Estimates, from a fitted model

# ML-estimated band gap [electron volts]
Ba2PI | 1.89
Si0.19Ge0.81 | 0.93
Li2MnS2O6 | 4.94
Ge3Ni2Se3 | 0.48
Rb2Ca4BeAs4 | 1.36
MoSeO6 | 3.01
Cu0.1Ag0.9BiSCl2 | 1.54
Ga0.4In0.6Sb | 0.33
ZnSe0.9Ge0.1 | 2.12
CsYZnO2.94Te0.06 | 4.15
CaTa2Bi2Te9 | 0.39
SmSbTe2O | 0.56
Al2SeS2 | 3.57
Ta0.05Sb0.95F3 | 4.25
Zn0.99Pr0.01O | 3.27
Zn2P2S5 | 2.74